# Surrogate-model predictions for materials that may not exist

| Formula | Symmetry | Functional | Remark | Highest phonon wavenumber at q = 0 (without LO–TO splitting) [cm⁻¹] |
|---|---|---|---|---|
| Fe(ClO₃)₃ | P6₃, hexagonal | ML-r²SCAN | without LO-TO splitting | 1141 |